A fitted model's guesses (not simulated directly):

BaNiCeSe₃ (space group Cmcm, no. 63) by ML-r²SCAN+rVV10 → E(VB) − E(VB−1) in the spin channel of the valence-band maximum 0.005 eV